# Neural-network predictions for materials that may not exist (not first-principles results)

With ML-r2SCAN, we obtain for a neutral Si vacancy (V_Si) in orthorhombic PdHf2Si2 (Immm) (Si-rich) a formation energy of 2.7 eV.
With an ML model of a dielectric-dependent hybrid + spin-orbit coupling, we obtain for a β-Al0.5In0.5GaO3/β-Al0.5In0.25Ga1.25O3 heterostructure, pseudomorphic on β-Al0.25In0.25Ga1.5O3(001) (remark: this method failed a lab check) a hole barrier from the first layer into the second of 0.1 eV.
Calculations on the (110) surface of CaGeO3 (P-1) with ML-r2SCAN yield a surface energy of 0.7 J/m2.
Calculations on a trigonal MgO2H2(0001)/loellingite FeAs2(101) heterostructure, coincidence cell 2 with ML-r2SCAN+rVV10 with HSE06 band edges yield a valence offset (film less substrate) of -1.1 eV.
Calculations on an InAlAs (In fraction 0.0625)/In0.375Ga0.625As0.3125P0.6875 heterostructure, pseudomorphic on GaAs(001) with ML-HSE06 + spin-orbit coupling (remark: this method failed a lab check) yield an electron barrier from the first layer into the second of -0.1 eV.
Calculations on the (0001) surface of KAsNb2O4 (P63/mmc) with ML-r2SCAN yield a work function of 1.9 eV.
With ML-HSE06 + spin-orbit coupling, we obtain for In0.125Ga0.875As/Al0.8125Ga0.1875As on InP(001) (remark: this method failed a lab check) a hole barrier from the first layer into the second of 0.4 eV.
Calculations on the MoP/GaN(10-10) contact with ML-r2SCAN with HSE06 band edges (remark: this method failed a lab check) yield an electron barrier of 0.6 eV.